{"compound": "SrCu₂GaAl", "space_group": "Imm2", "method": "ML-r²SCAN", "unscreened free-carrier plasma energy ħω_p [eV]": 5.46}
{"compound": "Li2ZnSi3O8", "space_group": "P21", "method": "ML-r²SCAN", "maximum piezoelectric energy-harvesting figure of merit (FOM) [GPa]": 0.51}